Estimates for ideal, clean interfaces

tetragonal TiAl(001) deposited on monoclinic BiSe₂(100) | ML-predicted r2SCAN+rVV10 (remark: this method failed a lab check: work of separation) | work of separation (WoS): 3.8 J m⁻²
cubic RuS₂(100) deposited on cubic KMgH₃(100) | ML-predicted r2SCAN+rVV10 | work of separation (WoS): 0.9 J m⁻²